Estimated by a model fitted to DFT

Compound  System  Functional  Remark  Result
θ-Al2O3  P_O-N_i complex  ML-HSE06  shallow levels aren't counted  ε(0/-2) − E_V 4.28 eV
baddeleyite-type HfO2  nearest-neighbour pair of Fe occupying one Hf site and Si on the O sublattice  surrogate HSE06  shallow levels aren't counted  +4/+2 level, VBM-referenced 2.23 eV